ML-HSE06 + spin-orbit coupling gives the InₓAl₁₋ₓAs (x = 0.5625)/In₀.₀₆₂₅Al₀.₁₂₅Ga₀.₈₁₂₅As heterojunction, (001) orientation, at the in-plane lattice constant of InP (remark: this method failed a lab check) a hole barrier from the first layer into the second layer of -0.32 eV.
ML-r2SCAN+rVV10 predicts that Pm-3n V3Si(100) on Cmcm CaSO4(010), fit 4 (remark: this method failed a lab check) has an ideal work of separation (W_sep) of 0.72 J/m².
ML-r2SCAN+rVV10 with HSE06 band edges predicts that bcc V(110)/orthorhombic Ta₃N₅(110) (remark: this method failed a lab check) has a Schottky barrier to the conduction band of 0.14 eV.
ML-HSE06 + spin-orbit coupling gives the Si₁₋ₓGeₓ (x = 0.09375)/Si₁₋ₓGeₓ (x = 0.84375) heterojunction, (110) orientation, at the in-plane lattice constant of Ge (remark: this method failed a lab check) a hole barrier from the first layer into the second layer of -0.41 eV.